A fitted model's guesses for real and hypothetical materials (not simulated directly):

- Fd-3m Pd13Te3(110) on P-31m BaSb2O6(10-12): ML-r2SCAN+rVV10 with HSE06 band edges (remark: this method failed a lab check) electron barrier 1.38 eV
- SiO2(001) (α-cristobalite type)/Al(001) interface: ML-r2SCAN+rVV10 (remark: this method failed a lab check) work of separation 1.55 J/m²
- LaCo [Cmcm], (110) surface: ML-r2SCAN meta-GGA work function 2.26 eV
- TiPdGe contact to c-BN(110): ML-r2SCAN meta-GGA interface energy 3.22 J/m²
- Ga8SbAs7 [F-43m], Sb on Ga's site: ML-HSE06 hybrid DFT (remark: further charges may be stable) transition level above valence band (+1/0) 0.78 eV
- Rb2PtH4 [P42/mnm]: ML-HSE06 hybrid DFT predicted band gap 4.53 eV
- Ga0.4375Al0.5625As/AlAs heterojunction, coherently strained to (110)-oriented GaSb: ML-HSE06+SOC (remark: this method failed a lab check) electron barrier from the first layer into the second 0.24 eV
- Rb5ICl4 [C2/m], (11-1) surface: ML-r2SCAN+rVV10 ionization energy 5.54 eV
- orthorhombic Y2Ti19Al39(111) surface [Pmm2, orthorhombic]: ML-r2SCAN meta-GGA surface energy 1.74 J/m2
- rhombohedral MgCu3In3 [R-3m, rhombohedral]: ML-r2SCAN meta-GGA bulk modulus 78 GPa
- In0.5Ga0.5As0.3125Sb0.6875/GaSb0.6875P0.3125 heterojunction, coherently strained to (001)-oriented GaSb: ML-HSE06+SOC (remark: this method failed a lab check) electron barrier from the first layer into the second 0.19 eV
- Co6Cu2NiPd9 [P-1], (01-1) surface: ML-r2SCAN meta-GGA surface energy 1.68 J/m2
- a-Ta0.79Zr0.18Sr0.03O2.37: ML-r2SCAN+rVV10 (remark: a learned potential made the glass) Young's modulus 96 GPa
- Tm2ScCuSn2S8 [Cmc21], (021) surface: ML-r2SCAN meta-GGA surface energy 0.43 J/m2
- Cd3Zn on top of a-SiO2: ML-r2SCAN meta-GGA (remark: a learned potential made the glass; this method failed a lab check) effective work function 3.89 eV
- NaInTe2 [P-4m2]: ML-r2SCAN meta-GGA electronic permittivity by r2SCAN 6.35